Formula & Space group & Theory & Average sound velocity [km/s] \\
\hline
monoclinic C4H6Ga6Ni3 & No. 15 & ML-r²SCAN+rVV10 & 2.98 \\
hexagonal BaZn2Cu3Ag2 & No. 194 & ML-DFT (r2SCAN) & 2.00 \\
cubic NaSb & No. 227 & ML-DFT (r2SCAN) & 1.86 \\
tetragonal Nb4CrSi3 & No. 140 & ML-DFT (r2SCAN) & 4.52 \\
monoclinic Ni2PdSn & No. 12 & ML-DFT (r2SCAN) & 2.75 \\
tetragonal Zr4CuS & No. 124 & ML-DFT (r2SCAN) & 3.01 \\
monoclinic Co4PdS8 & No. 12 & ML-DFT (r2SCAN) & 3.41 \\
Ir3Bi2 & R-3m & ML-DFT (r2SCAN) & 1.62 \\
LaZr2AsP & I4mm & ML-DFT (r2SCAN) & 3.13 \\
tetragonal Ra4Sn & No. 125 & ML-DFT (r2SCAN) & 1.36 \\
orthorhombic ZrNbW & No. 74 & ML-DFT (r2SCAN) & 2.62 \\
cubic NaHg & No. 227 & ML-DFT (r2SCAN) & 1.22 \\
cubic Fr6Na15Tl18H & No. 200 & ML-DFT (r2SCAN) & 1.51 \\
BaSrSnGeSe5 & Cmc21 & ML-r²SCAN+rVV10 & 2.05 \\
tetragonal Sc3Ni2Au & No. 123 & ML-DFT (r2SCAN) & 2.71 \\
tetragonal Ca2In8Bi3P10 & No. 123 & ML-DFT (r2SCAN) & 2.40 \\